A fitted model's guesses for real and hypothetical materials (not calculations)

Sr2Ge2O7 [Imma] / ML-DFT-r2SCAN / m_e* 0.53 m₀
Zn3GaN3 [P63/m] / ML-DFT-r2SCAN / electronic dielectric permittivity ε_el (r2SCAN meta-GGA) 7.17